{"formula": "HfSi2N4", "sg": "P-3m1", "xc": "ML-DFT-r2SCAN", "estimated band gap [eV]": 1.75}
{"formula": "CuHfAsTe", "sg": "R3m", "case": "neutral Cu vacancy, Cu-rich", "xc": "ML-r2SCAN+rVV10", "formation energy [eV]": -0.19}
{"formula": "Nb2RhAu", "sg": "P4/mmm", "xc": "ML-DFT-r2SCAN", "estimated band gap [eV]": 0.00}
{"formula": "Mg on an α-Ga2O3(0001) substrate", "xc": "ML-DFT-r2SCAN", "interface energy [J/m²]": -5.83}
{"formula": "melt-quenched amorphous Al2O3-MgO-SiO2 (35.3 mol% MgO and 17.6 mol% SiO2, balance Al2O3)", "xc": "ML-DFT-r2SCAN", "remark": "a learned potential made the glass", "estimated gap with tail states [eV]": 4.00}
{"formula": "CrIrSb", "sg": "F-43m", "xc": "ML-DFT-r2SCAN", "resistivity at 300 K [μΩ cm]": 52}
{"formula": "Zr3S", "sg": "R-3c", "case": "interstitial sulfur diffusion, path: the easiest", "xc": "ML-r2SCAN on a learned potential's paths", "migration barrier [eV]": 1.67}
{"formula": "melt-quenched amorphous HfO2-Al2O3-ZrO2-Ta2O5 (25 mol% ZrO2, 13.7 mol% Al2O3 and 5.4 mol% Ta2O5, balance HfO2)", "xc": "ML-r2SCAN+rVV10", "remark": "a learned potential made the glass", "formation energy [eV/atom]": -3.55}